Surrogate-model predictions.

formula; space group; functional; average imaginary part of the interband relative permittivity (800–2500 nm)
MnPt5Ga intermetallic; No. 123; ML-DFT (r2SCAN); 36
Mo2Ni3Ir2; C2/m; ML-DFT (r2SCAN); 69
Fe6NbCo intermetallic; No. 139; ML-DFT (r2SCAN); 41
hafnium niobium telluride (HfNbTe4); No. 10; ML-r²SCAN+rVV10; 16
Li2V2CrGa3W6; No. 6; ML-DFT (r2SCAN); 39
Nb2RhSc5 intermetallic; No. 55; ML-DFT (r2SCAN); 46
Ca2BaZn2; P4/mbm; ML-DFT (r2SCAN); 37
Hf3Ge3Zn2; No. 160; ML-DFT (r2SCAN); 35
TaRhAl intermetallic; No. 38; ML-DFT (r2SCAN); 49
ordered Hf0.5Zr0.5PdCuGa; No. 115; ML-DFT (r2SCAN); 25
tantalum aluminum indium carbide (Ta3Al3InC2); No. 47; ML-DFT (r2SCAN); 29
NiAsSi; No. 62; ML-DFT (r2SCAN); 17
Sr5Ga20Re2Os3 intermetallic; No. 107; ML-DFT (r2SCAN); 30
Fe3NiBi intermetallic; No. 11; ML-DFT (r2SCAN); 40
Pd2Mg3Bi2 intermetallic; No. 2; ML-DFT (r2SCAN); 31
niobium iridium telluride (Nb2IrTe4); No. 12; ML-DFT (r2SCAN); 23
HfPd2Pt5 intermetallic; No. 69; ML-DFT (r2SCAN); 62
strontium platinum oxide (Sr2PtO4); No. 139; ML-DFT (r2SCAN); 1
Pr2PdGa12 intermetallic; No. 125; ML-DFT (r2SCAN); 47
SrNi2As2; P4/nmm; ML-DFT (r2SCAN); 29
La2SI2; No. 166; ML-r²SCAN+rVV10; 10
zirconium zinc boride (Zr2ZnB); No. 166; ML-DFT (r2SCAN); 29
Mg14Ga2Co21Rh3Au16; Pnma; ML-DFT (r2SCAN); 42
barium bismuth phosphide (BaBiP); No. 63; ML-r²SCAN+rVV10; 14